Estimates, from a fitted model

# ML-estimated shear modulus G [GPa]; ML-estimated thermal conductivity κ [W/(m K)]; ML-estimated highest phonon frequency [cm⁻¹]; ML-estimated Debye θ [K]; ML-estimated formation enthalpy [eV atom⁻¹]
Bi6Mn: 10.6, 6.3, 126, 110, -0.02
Ir₅SiAl₂: 111, 15.4, 433, 330, -0.69
InCl₃: 7.8, 1.69, 309, 170, -1.40
Ba₀.₄₂Ni₄Sb₆.₁₈Sn₅.₈₂: 46.1, 21.2, 208, 270, -0.27
tetragonal In₀.₉Ga₀.₁ [I4/mmm]: 7.6, 50.0, 125, 120, -0.04
Rb₃AlCl₆: 7.4, 0.56, 406, 180, -2.18
CaZn(CO₃)₂: 43.8, 3.11, 1436, 510, -2.10
Rb₂Nd₄Sn₅O₁₆: 80, 3.48, 722, 480, -2.69
Ag₀.₂₈SnPd₆.₇₂: 48.1, 39.3, 211, 260, -0.29
YTe2O: 28.6, 27.0, 404, 210, -1.83
cubic CoTe [Pm3̄m]: 41.8, 16.7, 202, 270, -0.16
Sr₈Ga₂₅.₂₈Si₁₀Ge₁₀.₇₂: 35.5, 11.8, 350, 310, -0.32
Cs₂MnAs₂O₆Br₂: 13.1, 1.09, 892, 210, -1.76
La₂Eu₄O₇: 48.3, 2.05, 382, 330, -3.38
Bi₃FeO₆: 33.0, 1.64, 649, 260, -1.34
Sr₃MoO₆: 52, 1.93, 780, 400, -2.85